Within ML-HSE, MgNiBi2O4 (C2221) is found to have an estimated bandgap of 0.27 eV.

The (10-10) facet of SrSi35 (P-6m2) was studied in ML-LDA, where its surface energy γ equals 1.38 J/m2.

ordered Mg0.2Zn0.8O (P21) was studied in ML-r²SCAN, where its CBM effective mass equals 0.259 m_0.

Within ML-r2SCAN+rVV10, In2HgS4 (I-4) is found to have an effective mass of a hole (m*h) of 1.03 m_0.